{"compound": "Pb2MgWO6", "space_group": "Fm-3m", "system": "(110) surface", "method": "ML-r2SCAN", "ionization potential [eV]": 6.4}
{"compound": "SrHfS3", "space_group": "C2/m", "system": "(40-1) surface", "method": "ML-r2SCAN+rVV10", "ionization potential [eV]": 5.9}
{"compound": "(100) ZnGaAlSe₄ surface", "space_group": "I4̄, #82", "method": "ML-r2SCAN+rVV10", "ionization potential [eV]": 6.1}
{"compound": "Cu2GeSiS4", "space_group": "Pmc21", "system": "(110) surface", "method": "ML-r2SCAN", "ionization potential [eV]": 5.2}
{"compound": "MnTi2O6", "space_group": "Pbcn", "system": "(310) surface", "method": "ML-r2SCAN+U", "ionization potential [eV]": 7.3}
{"compound": "Zn2SiSe4", "space_group": "I-4", "system": "(100) surface", "method": "ML-r2SCAN+rVV10", "ionization potential [eV]": 5.9}
{"compound": "(101̄) Zn₂Sn₂BSbAs₄ surface", "space_group": "P1̄, #2", "method": "ML-r2SCAN", "ionization potential [eV]": 4.8}
{"compound": "Tl2MgSnS4", "space_group": "I-42m", "system": "(102) surface", "method": "ML-r2SCAN+rVV10", "ionization potential [eV]": 5.4}
{"compound": "K2RuTaO6", "space_group": "Cmmm", "system": "(100) surface", "method": "ML-r2SCAN", "ionization potential [eV]": 3.9}
{"compound": "(112) KLiTe surface", "space_group": "P4/nmm, #129", "method": "ML-r2SCAN+rVV10", "ionization potential [eV]": 4.3}
{"compound": "(131) Sr₅ZnO₆ surface", "space_group": "C2/m, #12", "method": "ML-r2SCAN", "ionization potential [eV]": 3.8}
{"compound": "(101̄) Sr₂RhSe₃F surface", "space_group": "P2₁/c, #14", "method": "ML-r2SCAN", "ionization potential [eV]": 4.3}
{"compound": "(120) Ag₂CuPSe₂S₂ surface", "space_group": "Pmn2₁, #31", "method": "ML-r2SCAN+rVV10", "ionization potential [eV]": 5.2}
{"compound": "BiAsO3", "space_group": "P21/m", "system": "(10-1) surface", "method": "ML-r2SCAN+rVV10", "ionization potential [eV]": 5.5}
{"compound": "Y2O3", "space_group": "Pccn", "system": "(010) surface", "method": "ML-r2SCAN", "ionization potential [eV]": 5.3}
{"compound": "(112̄) TlCuPSe₃ surface", "space_group": "P2₁/c, #14", "method": "ML-r2SCAN+rVV10", "ionization potential [eV]": 5.2}